Read every value below as a machine-learned estimate of what the stated method would give, not as a calculation or measurement. Some random noise has been added.

With surrogate HSE06, the binding energy Eb (neutral defects, positive = bound) for Se on O's site next to interstitial Au in alpha-quartz GeO2 (P3121) is -0.42 eV.
Surrogate r2SCAN interfacial work of separation (both surfaces relaxed, impurity retained by the one that binds it more strongly) for a film of Ce (111) on C54-type TiSi2 (111) with O impurities at 5.2e14 cm⁻² at the interface (remark: not checked against measurements): 2.0 J/m^2.
Q: What is the surrogate HSE06 binding energy (positive if they attract) (between neutral defects) for a complex of gold in an interstitial position and chlorine in an interstitial position (Auᵢ–Clᵢ) in hexagonal La₂O₃? A: about 2.6 eV.
The surrogate HSE06 number for the pairing energy (energy cost of separating the pair) for neutral defects of a vacancy of P next to Ge on In's site in zinc-blende InP (F-43m) is 0.77 eV.
The value we adopt for the surrogate HSE06 pair binding energy (> 0 is attractive) for neutral pair from neutral constituents of an aluminum–tungsten defect pair (Al_i–W_Si) in zincblende Si0.5Ge0.5 (an ordered alloy) is about 4.2 eV.
According to surrogate r2SCAN, the work of separation (relaxed, with the impurity staying on whichever surface gives the lower energy) for Rh (001)/SnO2 (110) with N at a coverage of 0.62 ML between film and substrate (remark: not checked against measurements) equals 0.7 J/m^2.
We report the surrogate r2SCAN work of separation for Tl (0001) deposited over F at a coverage of 1.14 ML on β-gallia-type Ga2O3 (100) (remark: not checked against measurements) as 0.3 J/m^2.
Within surrogate HSE06, the binding energy (positive if they attract) (between neutral defects) for interstitial Al next to interstitial O in cubic Y2O3 (Ia-3) comes to about 5.5 eV.
If you need the interface segregation energy for a single Mg atom replacing Si at an interface site in the CuAl2 (relaxed from COD 9012196)/Si (001) stack (remark: an idealized interface), surrogate r2SCAN gives -2.8 eV.
Applied to Au (001) on W2C (101) with 7.1 C atoms per square nanometre where the two meet (remark: this method has passed no lab check, and failed one on pairs that react), surrogate r²SCAN+rVV10 gives the relaxed adhesion energy (work per area to split the interface, minimized over which surface keeps the impurity) as 1.49 J/m^2.
In the case of a Mg–Zr defect pair (Mg_Ge–Zr_Si) in zinc-blende SiGe (ordered alloy), the E_bind (positive = bound) for neutral defects from surrogate HSE06 is 2.12 eV.
Surrogate HSE06 predicts the association energy (neutral pair from neutral constituents, isolated defects minus complex) for the iron–platinum complex (Fe_{Zr}–Pt_{i}) in zircon (ZrSiO4) to be 7.3 eV.
